compound	symmetry	method	effective mass of holes [m0]
BaCdGeS4	Ama2	ML-r²SCAN+rVV10	1.33
Cs2KNpO5	Immm	ML-r2SCAN	3.08
CsGdS4	P4/nbm	ML-r²SCAN+rVV10	0.57
GaIn4N6Y	Pmc2_1	ML-r2SCAN	1.63